Neural-network predictions for possibly hypothetical materials:

We ran ML-r²SCAN+rVV10 on La8Bi3As3 in C2 and found that its formation enthalpy is -1.34 eV/atom.
We ran ML-HSE06 + SOC on the Ge0.5Si0.5/Si0.46875Ge0.46875Sn0.0625 heterojunction on Si0.5Ge0.5(001) (remark: this method failed a lab check) and found that its VBM of Si0.5Ge0.5 relative to Si0.46875Ge0.46875Sn0.0625 is -0.18 eV.
When Zr2VCo3Ge6 in Cmc21 is calculated with ML-r2SCAN, the room-temperature resistivity is 78 μΩ cm.
We ran ML-r²SCAN+rVV10 with HSE06 band edges on Ga(010) in contact with Zr-ended SrZrO3(010) and found that its φBn is 1.83 eV.
When the (Al_Ge + Ge_Al) defect complex in Be2Al8Ge3Te18 in Pmmm (charge: 0) is calculated with ML-r²SCAN+rVV10, the ΔE for site exchange of a nearby atom pair is 0.07 eV.
We ran an ML model of a dielectric-dependent hybrid + SOC on β-Al1.5Ga0.5O3/β-Al1.25In0.25Ga0.5O3 on β-AlGaO3(010) (remark: this method failed a lab check) and found that its VBM of β-Al1.5Ga0.5O3 relative to β-Al1.25In0.25Ga0.5O3 is -0.01 eV.
When Ba3Pt3Rh4Ir2O18 in P3 is calculated with ML-r²SCAN+U, with HSE06's ε∞, the static dielectric constant ε0 is 12.0.
When Ca2BaS4 in P-1 is calculated with ML-r2SCAN, the shear elastic modulus is 23.6 GPa.
We ran ML-r2SCAN on the a-HfO2/Bi3Nb interface (remark: a learned potential made the glass; this method failed a lab check) and found that its effective metal work function is 4.35 eV.
We ran ML-r²SCAN+rVV10 on MgLu2Se4 in P2_12_12 and found that its me* is 0.49 mₑ.
We ran ML-HSE06 + SOC on the AlSb0.3125P0.6875/MgSe0.1875S0.8125 heterojunction on InP(001) (remark: this method failed a lab check) and found that its CBM of MgS0.8125Se0.1875 relative to AlP0.6875Sb0.3125 is 0.47 eV.
We ran ML-r2SCAN on MgCdTeSe in P3m1 and found that its r2SCAN electronic dielectric constant is 5.71.